Surrogate-model predictions

compound	functional	remark	work of separation [J/m²]
cubic Sr3SnO(100) covered by cubic Ir(110)	ML-estimated r2SCAN+rVV10	-	2.98
tetragonal Hf2Si(101) covered by B2 TbMg(110)	ML-estimated r2SCAN+rVV10	-	2.2
F-43m YNiBi(110) on P213 FeSi(110)	ML-estimated r2SCAN+rVV10	-	2.99
R-3m Bi2Te2S(0001) on R3m GeTe(11-20)	ML-estimated r2SCAN+rVV10	-	0.31
orthorhombic Ag3Sn(100) covered by α-MoGe2(001)	ML-estimated r2SCAN+rVV10	-	2.2
I4/mmm Gd2BiO2(101) on P-3m1 ZrTe2(0001)	ML-estimated r2SCAN+rVV10	-	0.71
rhombohedral CuAlO2(11-20) covered by orthorhombic Ag3Sn(001)	ML-estimated r2SCAN+rVV10	this method failed a lab check: work of separation	0.8
cubic GaSb(111)A covered by orthorhombic CsO(010)	ML-estimated r2SCAN+rVV10	-	0.73